Rough figures, taken from calculations and perturbed at random

The Sc_Hf-Ti_Hf pair in ferroelectric orthorhombic HfO2 was studied in approximate HSE06 (remark: the host may rearrange around Sc_Hf–Ti_Hf(+2); the host may rearrange around Sc_Hf(+1)), where its charge-conserving binding energy for Sc_Hf(+1) + Ti_Hf(+1) → Sc_Hf–Ti_Hf(+2) equals -0.08 eV.

Within approximate HSE06, a complex of Cl on the O site and Na replacing a Zn atom in wurtzite ZnO (remark: a level of Na_Zn may be missing) is found to have a complex binding energy, Cl_O(+1) + Na_Zn(-1) → Cl_O–Na_Zn(0) of 0.69 eV.

Ga on the Al site next to Ga at an Al site in θ-Al2O3 was studied in approximate HSE06, where its binding energy for all-neutral constituents equals -0.11 eV.

Within approximate HSE06, substitutional As on the Si site immediately neighbouring one Cl atom in place of a host C atom in 4H-SiC is found to have a binding energy of the pair in charge state +3 of -0.29 eV.

A complex of substitutional Ga on the Zr site and Ge occupying one Zr site at nearest-neighbour separation in m-ZrO2 was studied in approximate HSE06, where its complex binding energy, Ga_Zr(0) + Ge_Zr(0) → Ga_Zr–Ge_Zr(0) equals 0.64 eV.

The Mg_Ti-Y_Ti complex in anatase TiO2 was studied in approximate HSE06, where its equilibrium binding energy at mid-gap equals -0.31 eV.

Within approximate HSE06, calcium at a gallium site paired with a Ge_Ga substitution in β-Ga2O3 is found to have an equilibrium binding energy at the host's own trapped hole's level of -0.03 eV.

Within approximate HSE06, F on O's site next to a vacancy of O in hafnon, HfSiO4 is found to have a binding energy when E_F lies at the valence band's top of 0.83 eV.

Al in place of one Si atom paired with Mg on the Si site in α-quartz SiO2 was studied in approximate HSE06 (remark: Al_Si–Mg_Si(-3) may not be converged), where its binding energy (positive if they attract) (Al_Si(-1) + Mg_Si(-2) → Al_Si–Mg_Si(-3)) equals -2.63 eV.

Within approximate HSE06, Ga on the Mg sublattice adjacent to Na at a site normally held by Mg in rock-salt MgO is found to have a charge-conserving binding energy for Ga_Mg(-1) + Na_Mg(-1) → Ga_Mg–Na_Mg(-2) of -0.02 eV.

Within approximate HSE06, the Hf_In-Zn_In complex in bixbyite In2O3 (Ia-3) is found to have a binding energy associated with Hf_In(+1) + Zn_In(-1) → Hf_In–Zn_In(0) of 0.71 eV.

Within approximate HSE06, B replacing a Ga atom paired with interstitial Be in wurtzite GaN (P63mc) is found to have a binding energy in the neutral charge state of 1.28 eV.

A La_Hf substitution paired with Ti in place of one Hf atom in HfZrO4 (Pc) (an ordered alloy) was studied in approximate HSE06 (remark: the host may rearrange around La_Hf–Ti_Hf(+1); the host may rearrange around La_Hf(+1)), where its binding energy of the pair in charge state +1 equals 0.31 eV.

Cu at a site normally held by Ga and As on the Ga sublattice on neighbouring sites in zinc-blende GaAs (F-43m) was studied in approximate HSE06, where its binding energy of the neutral pair equals 2.17 eV.

Within approximate HSE06, an extra Na atom between lattice sites next to Pt on the Si sublattice in diamond cubic Si is found to have a charge-conserving binding energy for Pt_Si(-1) + Na_i(+1) + e⁻ → Pt_Si–Na_i(-1) of 1 eV.

A vacancy of Si next to interstitial O in SiGe, ordered as zinc blende (the real alloy is random) was studied in approximate HSE06 (remark: v_Si–O_i(0) can rearrange into a lower defect), where its binding energy of the pair in charge state 0 equals 0.96 eV.

Within approximate HSE06, a nearest-neighbor pair of a zinc vacancy and substitutional aluminum on the zinc sublattice in sphalerite (ZnS) is found to have a Fermi-level-dependent binding energy at the conduction band's bottom of 0.65 eV.

A complex of Si in place of one In atom and a vacancy on the In site in zinc-blende InP (F-43m) was studied in approximate HSE06 (remark: Si_In–v_In can rearrange into a lower defect; v_In can rearrange into a lower defect), where its pair binding energy for a Fermi level at mid-gap equals 0.72 eV.

A C_N substitution next to carbon at a silicon site in beta-Si3N4 was studied in approximate HSE06, where its binding energy, neutral complex from neutral partners equals 1.32 eV.